Neural-network predictions for materials that may not exist (not calculations):

When the point defect Mg_Ge in SnGe7Te8 (R3m) is calculated with ML-r²SCAN+rVV10 with HSE06 band edges (remark: further charges may be stable), the transition level above valence band (+1/0) is 0.01 eV.